Estimates for ideal, clean interfaces

Crystal; Functional; Remark; Work of separation [J/m^2]
interface between RuAl(110) and BaO-terminated cubic perovskite-structured BaSnO3(001); surrogate r2SCAN+rVV10; this method failed a lab check: a work of adhesion's change between two substrates; 0.73
Fm-3m Ag(111) on P63/mmc Mg(10-11); surrogate r2SCAN+rVV10; -; 1.9
Pnma PbCl2(001)/F-43m AlSb(111)A; surrogate r2SCAN+rVV10; -; 0.89
Pm-3n Nb3Pt(110) on P3221 SiO2(10-10); surrogate r2SCAN+rVV10; this method failed a lab check: work of separation; 3.32
Pm-3m Ba3SnO(100)/F-43m ZnS(110); surrogate r2SCAN+rVV10; this method failed a lab check: work of separation; 1.03
P63/mmc MnSb(10-11)/Fm-3m PtSn2(111); surrogate r2SCAN+rVV10; -; 1.36
Im-3m K(110)/Fm-3m K2Se(110); surrogate r2SCAN+rVV10; this method failed a lab check: work of separation; 0.3
Pm-3m Rb3AuO(100) on I-42d SiO2(001); surrogate r2SCAN+rVV10; -; 1.44
P6/mmm HfB2(11-20)/R-3 ZnSnF6(01-12); surrogate r2SCAN+rVV10; this method failed a lab check: work of separation; 1.62
interface between Sb(0001) and TiO2(110) (brookite type); surrogate r2SCAN+rVV10; this method failed a lab check: a work of adhesion's change between two substrates; 0.34
Im-3m Li(100)/P6/mmm ScB2(10-11); surrogate r2SCAN+rVV10; -; 1.86
I4/mcm Co2B(101)/Pm-3m HoRh(110); surrogate r2SCAN+rVV10; -; 3.71